crystal; space group; method; shear modulus [GPa]
Hf4WC4N; I4/m; ML-r2SCAN+rVV10; 213